Estimates for ideal, clean interfaces

Pm-3m ZrRu(100) on Fddd Ag2SO4(011) by ML-predicted r2SCAN+rVV10 (remark: this method failed a lab check: work of separation) => work of separation (WoS) 2.9 J/m²
Pm-3m YPt₃(110) on top of P-6m2 LiPd(10-10) by ML-predicted r2SCAN+rVV10 => work of separation (WoS) 3.7 J/m²